# Predictions of a model fitted to DFT for known or invented materials (not simulated directly)

compound; theory; n-type Schottky barrier [eV]
Cd(0001) on rutile-structured GeO2(110); ML-r²SCAN+rVV10 with HSE06 band edges; 0.2
Pd(111) on TeO2(101) (paratellurite structure); ML-r²SCAN+rVV10 with HSE06 band edges; 1.9
Ni(001) on BaO(001); ML-r²SCAN+rVV10 with HSE06 band edges; 1.1
CuAu(101) on LaAlO3(10−14); ML-r²SCAN+rVV10 with HSE06 band edges; 1.8
Cd(0001) on BaO-terminated BaZrO3(001); ML-r²SCAN+rVV10 with HSE06 band edges; 1.8
Pt3Sn(111) on Sr-ended SrHfO3(101) (orthorhombic perovskite structure); ML-r²SCAN+rVV10 with HSE06 band edges; 2.9
Pb(001) on rutile-structured GeO2(110); ML-r²SCAN+rVV10 with HSE06 band edges; 0.4
Zr(0001) on GaPO4(01−12); ML-r²SCAN+rVV10 with HSE06 band edges; 2.0
Ba(110) on KCl(001); ML-r²SCAN+rVV10 with HSE06 band edges; 0.8
CuPd(110) on Nb2O5(100); ML-r²SCAN+rVV10 with HSE06 band edges; 0.5
Ir(001) on CaTiO3(001) (orthorhombic perovskite structure); ML-r²SCAN+rVV10 with HSE06 band edges; 0.6
Co(0001) on Bi2O3(010); ML-r²SCAN+rVV10 with HSE06 band edges; 1.2
Rh(111) on LiYF4(112); ML-r²SCAN+rVV10 with HSE06 band edges; 4.6
CuPd(110) on ZrSiO4(101); ML-r²SCAN+rVV10 with HSE06 band edges; 3.4
Fe(110) on La2SiO5(−101); ML-r²SCAN+rVV10 with HSE06 band edges; 2.4
Pd(111) on SrHfO3(001); ML-r²SCAN+rVV10 with HSE06 band edges; 2.7